This document contains no calculations or measurements, only machine-learned estimates of what each named method would give. Some random noise has been added.

For reference, the ML-estimated HSE06 pairing energy (neutral pair from neutral constituents, positive = bound) for Zn on Ge's site next to interstitial vanadium in diamond-cubic Ge (Fd-3m) is about 1.8 eV.
Property: relaxed work of separation (cost per unit area of detaching the film, with the impurity on the more favourable face); system: a layer of W (110) on a substrate of LaPO₄ (010) with Cl at 9.3 atoms per nm² sandwiched between them (remark: not checked against measurements); ML-estimated r²SCAN value: 0.14 J m-2.
What does ML-estimated HSE06 give for the binding energy (positive if they attract) (between neutral defects) of a vacancy of Zn next to interstitial Nb in wurtzite ZnO (P63mc)? 8.14 eV.
Modelling the Cu_i defect trapped by the dopant-decorated vacancy P3V in diamond-cubic germanium (remark: all defects neutral) with ML-estimated HSE06, one finds that the interstitial trapping energy is about 3.2 eV.
[ML-estimated r²SCAN] The relaxed work of adhesion for the Mo (110)-on-Mo-ended Mo₂B (001) interface carrying an amount of Mn equivalent to 0.89 ML (remark: not checked against measurements) is 5.46 J m-2.
Q: What is the ML-estimated r²SCAN interfacial segregation energy (energy at the preferred interface site, taking the semiconductor interior as zero) for substitutional P on the Si site at the interface that Si (111) forms with TiN (rock salt) (remark: an idealized interface)? A: -1.2 eV.
Applied to interstitial Nb next to interstitial W in alpha-SnO (P4/nmm), ML-estimated HSE06 gives the binding energy (positive if they attract) (between neutral defects) as about 0.2 eV.
Note on the Co adatom as a nearest neighbour of a single W adatom in 1L-WS₂: neutral-pair binding energy (positive when the pair is more stable than its separate neutral parts) with ML-estimated HSE06 is 2.72 eV.
Note that the ML-estimated HSE06 binding energy of the complex for neutral pair from neutral constituents (energy released on pairing) for the tungsten-molybdenum pair (W_{Al}–Moᵢ) in B3 aluminium arsenide is about 1.4 eV.
What does ML-estimated r²SCAN give for the dopant segregation energy (best interface site relative to the semiconductor interior, negative if the interface is preferred) of a single N interstitial at the interface between ScGe (CrB type) and SiGe (001) (remark: an idealized interface)? -3.0 eV.
